At the ML-r2SCAN+rVV10 level, La(001) on BaF2(110) (fluorite structure) (remark: this method failed a lab check) shows a work of separation of 0.69 J/m². At the ML model of a learned potential level, amorphous As₁₂Se₇₉S₉ shows a density of 3.94 g/cm³. According to ML-r2SCAN, a (100) slab of GSO (Gd₂SiO₅) has an ionization potential of 5.92 eV. According to ML-r2SCAN+rVV10, amorphous Ge75Zr10Si8Cu7 oxide (remark: a learned potential made the glass) has a density of 3.78 g/cm³. At the ML-r2SCAN level, CaMg₆Al₆PbO₁₈ in No. 2 (at 300 K) shows an isotopically pure lattice thermal conductivity of 6.0 W/(m K). At the ML-r2SCAN level, a (010)-oriented Ti₃VZn₂ surface in No. 65 shows a work function of 4.25 eV. At the ML-r2SCAN+rVV10 with HSE06 band edges level, Pd₂Si (101̄0) [P6̄2m]/Lu₂SiO₅ (201̄) [C2/c] (remark: this method failed a lab check) shows an electron barrier of 2.55 eV. At the ML-HSE06 level, amorphous Mg₀.₆₇Si₀.₃₃O₀.₉₃₅N₀.₂₆₄ (remark: a learned potential made the glass) shows an estimated gap with tail states of 3.96 eV. According to ML-HSEsol, CdAlGeP3 in I-42d has an estimated band gap of 1.92 eV. According to ML-r2SCAN+rVV10, amorphous P₃₃Se₄₈Nb₁₉ (remark: a learned potential made the glass) has a density of 4.18 g/cm³. According to ML-r2SCAN, ordered SrHg₁.₅Cd₀.₅O₃ in No. 193 has a shear modulus of 15.8 GPa. According to ML-r2SCAN, a (102)-oriented Mn₂CoZn surface in No. 99 has a work function of 4.32 eV.